Surrogate-model predictions

ML-HSE06 run on zinc-blende ZnTe, Fe on Zn's site next to Ta on Zn's site finished: binding energy (positive if they attract) (Fermi level at the conduction band's bottom) = 0.19 eV
estimated HSE06 run on m-ZrO2, Ta on Zr's site next to Ti on Zr's site finished: stabilization energy of the pair in Ta_Zr(+1) + Ti_Zr(+1) → Ta_Zr–Ti_Zr(+2) = -0.1 eV
ML-estimated HSE06 run on wurtzite ZnO, nearest-neighbor pair of a Co_i interstitial and substitutional Be on the Zn sublattice finished: fixed-charge binding energy (q = +2) = 0.54 eV
ML-predicted HSE06 run on 4H-SiC, F at an interstitial site as a nearest neighbour of substitutional O on the Si site finished: neutral complex dissociation energy = 3.84 eV